Surrogate-model predictions for materials that may not exist (not simulated directly):

RuIr22B6 in No. 216 by ML-r²SCAN -> bulk modulus K 345 GPa
K2ZnFeAg2Te4 in No. 18 by ML-r²SCAN+rVV10 -> bulk modulus K 31.7 GPa
InRu2B2 in No. 127 by ML-GGA-PBEsol -> bulk modulus K 249 GPa
Mg14NbSn in Amm2 by ML-r²SCAN -> bulk modulus K 44.8 GPa
Mg7Re8Ni8AgGe8 in No. 217 by ML-r²SCAN -> bulk modulus K 168 GPa
CsNaNiO2 in No. 8 by ML-r²SCAN+U -> bulk modulus K 38.1 GPa
CaScSi2O7 in No. 5 by ML-r²SCAN -> bulk modulus K 132 GPa
GeTiSnO6 in No. 102 by ML-r²SCAN+rVV10 -> bulk modulus K 236 GPa
CsSrCa3Co8GaGe7 in I4mm by ML-r²SCAN+rVV10 -> bulk modulus K 43.1 GPa
ScRh6Al in No. 148 by ML-r²SCAN -> bulk modulus K 217 GPa
Sc7Al3 in No. 71 by ML-GGA-PBEsol -> bulk modulus K 69 GPa
Mg2Zn21TePd54 in R3 by ML-r²SCAN -> bulk modulus K 161 GPa
Zn9Si4B2O18 in R3c by ML-r²SCAN -> bulk modulus K 97 GPa
InBAsN in No. 160 by ML-r²SCAN+rVV10 -> bulk modulus K 112 GPa
Sr3CuNi2Ge6Au12 in R3m by ML-r²SCAN -> bulk modulus K 90 GPa
CaCuP2O7 in No. 14 by ML-r²SCAN -> bulk modulus K 82 GPa
Al2Ga2NiRu3 in Im-3m by ML-r²SCAN+rVV10 -> bulk modulus K 214 GPa
Be3Cd3Si7As12P in No. 15 by ML-r²SCAN -> bulk modulus K 73 GPa
Na2Gd4Fe3O16 in No. 87 by ML-r²SCAN -> bulk modulus K 112 GPa
LaScSe3 in No. 62 by ML-GGA-PBEsol -> bulk modulus K 70 GPa
ZnZrO3 in R3c by ML-r²SCAN+rVV10 -> bulk modulus K 183 GPa
LiZnInSe3 in No. 9 by ML-r²SCAN -> bulk modulus K 42.5 GPa
Y3V5Fe11CoCu2 in No. 8 by ML-r²SCAN -> bulk modulus K 115 GPa
Hg4Cd3BeTe8 in No. 1 by ML-r²SCAN+rVV10 -> bulk modulus K 43.8 GPa